Crystal  Theory  Remark  Interfacial work of separation [J/m²]
TaSi₂(112̄1) covered by Cu₃Au(111)  ML-r2SCAN+rVV10  this method failed a lab check  3.0